Wherever a method is named below, the value is a machine-learned estimate of what it would give, not a calculation or measurement. Some random noise has been added.

According to ML-r²SCAN, the interfacial segregation energy for YPd3 (relaxed from COD 1522384) on Si(001) with substitutional phosphorus at the interface (remark: an idealized interface) equals -0.65 eV.
Going by ML-HSE, the pair binding energy for neutral defects (energy cost of separating the pair) for Ag on In's site next to Be on In's site in CuAu-I ordered InGaAs2 (P-4m2, an ordered alloy) should be 0.3 eV.
For the vanadium interstitial at an interface site in the HfN (rock salt)/Si(111) stack (remark: an idealized interface), we find the ML-r²SCAN interface segregation energy (referenced to the dopant inside the semiconductor, negative if the best interface site attracts it) to be -1.44 eV.
With ML-HSE, the binding energy Eb (> 0 is attractive) for neutral defects for a Ru–Re defect pair (Ruᵢ–Re_Mo) in 2H-molybdenum(IV) sulfide (P6₃/mmc) is about 0.6 eV.
The ML-r²SCAN work of separation (relaxed separated slabs minus the joined interface, per unit area, with the impurity on its preferred side) for the CoAl(110)/MoB2(10-14) interface after the addition of 4.3 atoms/nm² of hydrogen (remark: not checked against measurements) is 2.52 J m-2.
System: Bi on O's site next to interstitial W in monoclinic HfO2 (P21/c); functional: ML-HSE; binding energy (positive if they attract) (between neutral defects): 2.2 eV.
What does ML-r2SCAN+rVV10 give for the impurity-modified work of separation of the Ag(001)/MoB2(10-14) boundary decorated with an amount of oxygen equivalent to 0.89 ML (remark: this method has passed no lab check, and failed one on pairs that react)? about 1.0 J m-2.
The ML-r²SCAN interface segregation energy (lowest-energy interface site minus semiconductor bulk site) for one bismuth atom in place of a host Si atom at the plane of contact between Li and Si(001) (remark: an idealized interface) is about -1.0 eV.
Method: ML-r²SCAN; property: segregation energy (negative when the best interface site is more stable than a site inside the semiconductor); structure: the Sc3Si5/SiGe(001) interface with an extra vanadium atom between lattice sites (remark: an idealized interface); value: -2.40 eV.
For the impurity-modified work of separation for B-ended TaB2(0001) covered first with nitrogen at 5.3 atoms per nm² and then with Cu(001) (remark: this method has passed no lab check, and failed one on pairs that react), the ML-r2SCAN+rVV10 value is 2.5 J m-2.
Estimated relaxed separation energy per unit area for Pd(111) on ZnO(11-20) with oxygen at a coverage of 0.85 ML where the two meet (remark: this method failed a lab check: a work of adhesion's change between two substrates) (ML-r2SCAN+rVV10): about 1.3 J m-2.
For the pairing energy (neutral defects, positive = bound) for Ca on Ge's site next to Ca on Ge's site in diamond-cubic Ge (Fd-3m), the ML-HSE value is 2.74 eV.
For the work of separation (relaxed, with the impurity staying on whichever surface gives the lower energy) for a layer of Li(110) on a substrate of ZrN(001) with chlorine impurities at 8.6e14 cm⁻² sandwiched between them (remark: this method has passed no lab check, and failed one on pairs that react), the ML-r2SCAN+rVV10 value is 1.1 J m-2.
